Output of a DFT surrogate for possibly hypothetical materials.

## Ca7H12Cl2 (P-6)
ML-DFT (r2SCAN) results
largest thin-film piezoelectric coefficient e_31,f: 0.21 C/m²

## hexagonal CdS (0001)A/GaSe (0001) [P63/mmc] heterointerface
ML-r²SCAN+rVV10 with HSE06 band edges results
barrier height for electrons going from GaSe to CdS: 0.1 eV

## Sc2Rh7 (P-31m)
ML-DFT (r2SCAN) results
elastic anisotropy (universal index): 0.4

## Sr2Cu2Ag (Immm)
ML-DFT (r2SCAN) results
imaginary part of the dielectric constant due to interband transitions at 5 eV: 2.8

## Rh2Mo3Al2 (C2/m)
ML-DFT (r2SCAN) results
ħω_p (intraband, unscreened): 3.7 eV

## GaFe2Cl6 (C2)
ML-r²SCAN+U+rVV10 results
energy separation to the next valence band of the same spin: 0.46 eV

## Ba4SrCd3AsP3I4 (P21/c)
ML-r²SCAN+rVV10 results
valence-band density-of-states effective mass: 2.3 m₀

## CuCo2O4 (copper cobaltite) (P4122), (100) facet
ML-r²SCAN+U results
E_SS − E_V (filled surface states): 0.20 eV

## BaPd2S4 (P21/m), Cl(S)
ML-DD-RSH-CAM results
remark: further charges may be stable
(+/0) thermodynamic transition level below the conduction band edge: 1.3 eV

## CrSc2 (P-3m1)
ML-DFT (r2SCAN) results
imaginary part of the dielectric constant due to interband transitions at 3 eV: 12

## SrCuIn4 (Cmcm)
ML-DFT (r2SCAN) results
DOS at the Fermi level: 0.31 per eV per atom

## Rb3SnTi3O9F (C2/m), calculated at 300 K
ML-DFT (r2SCAN) results
median velocity of the phonons responsible for heat conduction: 2.6 km s⁻¹

## PuCu4Ag (P-1)
ML-DFT (r2SCAN) results
remark: probably metallic, and in good metals electrons carry most of the heat
minimum lattice thermal conductivity κ_min: 0.69 W/m·K

## K4ScNp3O12 (C2/m)
ML-r²SCAN+U results
energy separation to the next valence band of the same spin: 0.24 eV

## Y2BiTl (Fm-3m)
ML-DFT (r2SCAN) results
V/N: 29 Å^3/atom

## EuAu2GaSn (P4/nmm)
ML-DFT (r2SCAN) results
plasma frequency along the direction where it is highest: 4.7 eV